Rough figures, taken from calculations and perturbed at random.

Within approximate HSE06, the conduction band discontinuity ΔE_c (positive if higher in Ge) for the interface of Ge on Si(110) comes to 0.02 eV.
Evaluating the conduction band discontinuity ΔE_c (positive if higher in AlN) for the interface between AlN and the GaN(0001) substrate with approximate r2SCAN gives about 1.48 eV.
Modelling the interface of In0.5Al0.5As on InP(001) with approximate HSE06, one finds that the conduction band discontinuity ΔE_c (positive if higher in In0.5Al0.5As) is 0.32 eV.
Approximate HSE06 predicts the conduction band discontinuity ΔE_c (positive if higher in Si0.75Ge0.25) for the Si0.75Ge0.25/Si(001) interface (remark: the alloy is an ordered stand-in) to be -0.1 eV.
Based on approximate HSE06, the conduction band discontinuity ΔE_c (positive if higher in Ge) for the interface of Ge on Si0.25Ge0.75(001) (remark: the alloy is an ordered stand-in) is estimated at -0.01 eV.
Approximate HSE06 conduction band discontinuity ΔE_c (positive if higher in GaAs) for the interface of GaAs on Ge(110): 0.04 eV.
Our approximate HSE06 estimate of the conduction band discontinuity ΔE_c (positive if higher in Al0.5Ga0.5As) for the interface between Al0.5Ga0.5As and the GaAs(001) substrate is 0.25 eV.
According to approximate HSE06, the conduction band discontinuity ΔE_c (positive if higher in Si0.5Ge0.5) for the Si0.5Ge0.5/Ge(001) interface (remark: the alloy is an ordered stand-in) equals -0.21 eV.
In the approximate HSE06 description of the interface between In0.25Ga0.75As and the GaAs(001) substrate, the conduction band discontinuity ΔE_c (positive if higher in In0.25Ga0.75As) is about -0.19 eV.
